Machine-learning estimates, not calculations

ML-predicted r²SCAN+rVV10 run on B32 LiGa(110) on hexagonal Nb₃Te₄(101̄0) finished: work of separation = 1.1 J/m²
ML-predicted r²SCAN+rVV10 run on cubic Nb₃Al₂C(100) on rutile-type IrO₂(110) finished: work of separation = 4.4 J/m²
ML-predicted r²SCAN+rVV10 run on trigonal Er₂O₂Se(0001) on cubic BAs(111)B finished: work of separation = 1.5 J/m²
ML-predicted r²SCAN+rVV10 run on cubic MgPd(100) on tetragonal Ni₃P(100) finished: work of separation = 3.4 J/m²
ML-predicted r²SCAN+rVV10 run on P21/m In6S7(100) on F-43m GaAs(110) finished: work of separation = 0.9 J/m²
ML-predicted r²SCAN+rVV10 run on P21/m TaS3(10-1) on R-3m Th3N4(0001) (remark: this method failed a lab check: work of separation) finished: work of separation = 0.6 J/m²
ML-predicted r²SCAN+rVV10 run on monoclinic SrSiO₃(101̄) on cubic PbS(111) finished: work of separation = 0.4 J/m²
ML-predicted r²SCAN+rVV10 run on Fm-3m Pd(111) on Ama2 Sr2GeSe4(100) (remark: this method failed a lab check: work of separation) finished: work of separation = 1.2 J/m²
ML-predicted r²SCAN+rVV10 run on hexagonal Hf₅Al₃N(101̄0) on cubic TlBr(110) (remark: this method failed a lab check: work of separation) finished: work of separation = 0.9 J/m²
ML-predicted r²SCAN+rVV10 run on cubic CsHgF₃(100) on CaFe2O4-type SrY₂O₄(001) finished: work of separation = 1.8 J/m²
ML-predicted r²SCAN+rVV10 run on Fd-3m YPt2(110) on Cc Cu2GeS3(010) (remark: this method failed a lab check: work of separation) finished: work of separation = 2.1 J/m²
ML-predicted r²SCAN+rVV10 run on tetragonal FeNi(001) on hexagonal PtSb(101̄0) finished: work of separation = 2.7 J/m²
ML-predicted r²SCAN+rVV10 run on tetragonal TiAl(001) on rhombohedral RbTmS₂(101̄1) (remark: this method failed a lab check: work of separation) finished: work of separation = 1.7 J/m²
ML-predicted r²SCAN+rVV10 run on cubic V₃Sn(100) on cubic SiC₂N₄(100) (remark: this method failed a lab check: work of separation) finished: work of separation = 2.2 J/m²
ML-predicted r²SCAN+rVV10 run on rhombohedral perovskite LaCuO₃(112̄0) on rhombohedral RbSmSe₂(101̄4) (remark: this method failed a lab check: work of separation) finished: work of separation = 1.2 J/m²
ML-predicted r²SCAN+rVV10 run on cubic TaIr₃(111) on tetragonal MgF₂(101) (remark: this method failed a lab check: work of separation) finished: work of separation = 1.2 J/m²